Values estimated by a neural network for materials that may not exist:

According to ML-r2SCAN+rVV10 with HSE06 band edges, Zn(0001) on TiO2(001) (anatase structure) has an n-SBH of 0.09 eV.

According to ML-r2SCAN+rVV10 with HSE06 band edges, Pb(111) on a rutile-type SiO2(110) substrate has an n-SBH of 2.66 eV.